Estimates, from a fitted model

For each compound: ML-estimated melting point [K]; ML-estimated thermal conductivity [W m⁻¹ K⁻¹]; ML-estimated Debye θ [K]
CeN$_{2}$ is 2171 10.9 445
Ca6Sc23 [Fm-3m] is 1329 17.4 296
CoIn$_{5}$ is 607 21.2 188
Ag$_{2}$Cr is 1323 33.2 254
CuGa0.22Al0.78O2 is 1788 5.5 573
Si2Zr6Co is 2017 13.6 363
SbPbO$_{3}$ is 1285 2.29 278
Cs3Dy2Br9 is 1085 0.477 129
Be12Co is 1700 61 1038
Rb$_{3}$PrBr$_{6}$ is 975 0.59 126
CePt$_{3}$ is 1938 5.1 225
Li$_{7}$PSe$_{6}$ [Pna2$_{1}$] is 1008 1.44 258
Cr$_{3}$TeBi$_{2}$S is 1119 1.37 186
BaAl$_{2}$GeSe$_{6}$ is 1220 0.69 223
Cs3SmCl6 [Fm-3m, no. 225] is 1119 0.66 141
RbYMo$_{2}$S$_{8}$ is 1136 1.50 198
Sc$_{57}$Pt$_{13}$ is 1641 2.19 270
NbAl is 2114 32.3 446
CdSi is 770 24.3 266
Dy$_{6}$InTe$_{2}$ is 1815 4.38 197
Rb$_{3}$CeNb$_{3}$I$_{6}$Cl$_{15}$ is 638 0.53 127
LaIn$_{2}$ is 1544 8.8 218
Tl12Ga3SbSe12 is 739 0.300 119
SbF$_{5}$ is 374 2.57 234